# Machine-learning estimates for materials that may not exist (not simulated directly)

ML-r2SCAN+rVV10 shifted to the HSE06 gap run on Ba2AgP (R-3m, No. 166) finished: double refraction at long wavelengths = 0.07
ML-r2SCAN shifted to the HSE06 gap run on Sr2MnZrO6 (Fm-3m, No. 225) finished: optical birefringence at 589 nm = 0.006